ML-r2SCAN+rVV10 gives Ba₄RaSr₃S₈ (Pnnm) a hole effective mass mp* of 1.08 m0.